At the ML-r2SCAN+rVV10 level, Pnma ZrGe(001) on Fm-3m Ca(110) (remark: this method failed a lab check) shows a work of separation of 1.75 J m-2. At the ML-r2SCAN+rVV10 level, Ba<sub>3</sub>Nb<sub>2</sub>O<sub>8</sub>(0001) on Ti<sub>2</sub>C(111) (remark: this method failed a lab check) shows a work of separation of 1.90 J m-2. At the ML-r2SCAN+rVV10 level, SrTiO<sub>3</sub>(110) on Al<sub>5</sub>C<sub>3</sub>N(0001) (remark: this method failed a lab check) shows a work of separation of 0.90 J m-2. At the ML-r2SCAN+rVV10 level, TaN(10-10) [P-62m] on K<sub>2</sub>PdCl<sub>4</sub>(100) (remark: this method failed a lab check) shows a work of separation of 1.51 J m-2. According to ML-r2SCAN+rVV10, MgGeP<sub>2</sub>(001) on cubic TaN(100), fit 2 (remark: this method failed a lab check) has a work of separation of 1.70 J m-2. According to ML-r2SCAN+rVV10, I4/mmm Na2HgO2(110) on I4/mmm Mn2Au(110) (remark: this method failed a lab check) has a work of separation of 1.77 J m-2. At the ML-r2SCAN+rVV10 level, Gd<sub>2</sub>Ti<sub>2</sub>O<sub>7</sub>(100) on ZnAl<sub>2</sub>S<sub>4</sub>(100), fit 2 (remark: this method failed a lab check) shows a work of separation of 1.63 J m-2. According to ML-r2SCAN+rVV10, I4/mmm In(110) on P63/mmc MoS2(0001) (remark: this method failed a lab check) has a work of separation of 0.41 J m-2. According to ML-r2SCAN+rVV10, Ag<sub>3</sub>AsS<sub>3</sub>(11-20) on Ba<sub>2</sub>MgWO<sub>6</sub>(100) (remark: this method failed a lab check) has a work of separation of 0.88 J m-2. According to ML-r2SCAN+rVV10, Sr<sub>2</sub>Sn(001) on ferroelectric orthorhombic HfO<sub>2</sub>(100), fit 2 (remark: this method failed a lab check) has a work of separation of 1.10 J m-2. At the ML-r2SCAN+rVV10 level, InN(11-20) on orthorhombic CsPbBr<sub>3</sub>(010) (remark: this method failed a lab check) shows a work of separation of 1.03 J m-2. At the ML-r2SCAN+rVV10 level, Co<sub>2</sub>FeSi(100) on Mo<sub>2</sub>N(101), fit 3 (remark: this method failed a lab check) shows a work of separation of 5.65 J m-2.